ML estimates for known or invented materials.

Q: What does ML-DFT (PBEsol) give for a (30-1)-oriented Sc6TmBO12 surface in C2 (remark: 4f levels left out)?
A: The valence band maximum below the vacuum level is 5.91 eV.

Q: What does ML-r²SCAN with HSE06 band edges give for Ni5Ga3 in contact with Ge(111) (remark: this method failed a lab check)?
A: The E_c − E_F at the interface is 0.61 eV.

Task: estimate the ML-r²SCAN and r²SCAN+rVV10 result for SnRbSeP in Cc.
Answer: electronic contribution to the dielectric constant 5.78

Task: estimate the ML-r²SCAN+rVV10 result for B7H7CeN2O8 in P-1.
Answer: electron effective mass 31 m_e

Task: estimate the ML-r²SCAN+rVV10 result for Mo(110) bonded to GaN(10−10) (remark: this method failed a lab check).
Answer: separation work 2.97 J m⁻²

Q: What does ML-r2SCAN meta-GGA give for a (11-20)-oriented Ag7Ge6O18 surface in R3?
A: The surface energy is 0.69 J m⁻².

Q: What does ML-r²SCAN+rVV10 give for P42/mnm TiO2(110) on P-4m2 AlInAs2(100) [zincblende (110)] (remark: this method failed a lab check)?
A: The ideal work of separation (W_sep) is 0.73 J m⁻².

Q: What does ML-r2SCAN meta-GGA give for TiFe in contact with a-HfO2 (remark: a learned potential made the glass; this method failed a lab check)?
A: The EWF is 3.67 eV.

Task: estimate the ML-DFT (PBEsol) result for Ta7IrNdK7O24 in P-1 (remark: 4f levels left out).
Answer: predicted energy band gap 0.84 eV

Q: What does ML-r²SCAN+U and HSE06 give for Mo3Fe2AlO12 in P-1?
A: The electronic contribution to the dielectric constant is 4.53.

Q: What does ML-r²SCAN+rVV10 give for NaH2As3O9 in P-1?
A: The predicted energy band gap is 3.84 eV.

Task: estimate the ML-HSE06 hybrid DFT result for GaMg2SbN4 in C2/m.
Answer: predicted energy band gap 2.68 eV

Task: estimate the ML-r²SCAN+rVV10 with HSE06 band edges result for Pm-3m NdHg(100) on Fm-3m GeTe(100) (remark: this method failed a lab check; 4f levels left out).
Answer: E_c − E_F at the interface 0.23 eV

Task: estimate the ML-r²SCAN with hybrid band edges result for the Si3Ge–a-BeSiO3 interface (remark: a learned potential made the glass; this method failed a lab check).
Answer: electron injection barrier 3.19 eV

Q: What does ML-HSE06 hybrid DFT give for BiBa2PO6 in C2/m?
A: The predicted energy band gap is 3.74 eV.

Task: estimate the ML-r²SCAN+rVV10 result for amorphous Si0.62Zr0.26B0.12O0.463N0.984 (remark: a learned potential made the glass).
Answer: formation energy -1.75 eV per atom